Machine-learning estimates for materials that may not exist (not calculations)

Sc4Ga14Co3Sn2 in P4/mmm | ML-r2SCAN | quasi-static Q_LSPR (−ε1/ε2) at 633 nm: 0.02
orthorhombic AgAuIn2 in Amm2, orthorhombic | ML-r2SCAN | quasi-static Q_LSPR (−ε1/ε2) at 633 nm: 1.25
Ti2VCu in P63/mcm | ML-r2SCAN | quasi-static Q_LSPR (−ε1/ε2) at 633 nm: 0.07
cubic Ta6Sb2Pt17 in Fm-3m, cubic | ML-r2SCAN | quasi-static Q_LSPR (−ε1/ε2) at 633 nm: 0.00
WMg2O3 in P4/mmm | ML-r2SCAN | quasi-static Q_LSPR (−ε1/ε2) at 633 nm: 0.63
NdNi2B in P6222 | ML-r2SCAN | quasi-static Q_LSPR (−ε1/ε2) at 633 nm: 0.06
orthorhombic Sr6BSe3S in Cmcm, orthorhombic | ML-r2SCAN | quasi-static Q_LSPR (−ε1/ε2) at 633 nm: 0.00
YMgAu2Co2 in P-3m1 | ML-r2SCAN | quasi-static Q_LSPR (−ε1/ε2) at 633 nm: 0.31